| Formula | Space group | Theory | Elastic shear modulus [GPa] |
|---|---|---|---|
| Sn$_2$Zn$_2$Sc | Cmcm | ML-r²SCAN | 43.0 |